compound & symmetry & method & predicted bandgap [eV] \\
\hline
ScAl3C3 & Pnma, no. 62 & ML-DFT-r2SCAN & 0.45 \\
Ti14Al15V4Cr & P1, no. 1 & ML-DFT-r2SCAN & 0.00 \\
K2Rb7Mn10Cl29 & P2/m, no. 10 & ML-r2SCAN+U+rVV10 & 4.25 \\
LiCoTe2 & P3m1, no. 156 & ML-DFT-r2SCAN & 0.00 \\
Li21Ca6Zr7Au5 & P63/mmc, no. 194 & ML-DFT-r2SCAN & 0.00 \\
Mg2Al7Fe4Ir & C2/m, no. 12 & ML-DFT-r2SCAN & 0.00 \\
Sr4BaTa3Se12 & P-1, no. 2 & ML-DFT-r2SCAN & 0.00 \\
Li2YNpTe4 & P21/m & ML-r2SCAN+rVV10 & 0.75 \\
MgPdAl6 & P4/mmm, no. 123 & ML-DFT-r2SCAN & 0.00 \\
K6H8CoO4 & P2/c, no. 13 & ML-r2SCAN+rVV10 & 1.99 \\
La2Hg2SbTe7 & P4/nmm, no. 129 & ML-r2SCAN+rVV10 & 0.00 \\
Lu6Nb2Al10Sn2O33 & R3, no. 146 & ML-TASK & 4.31 \\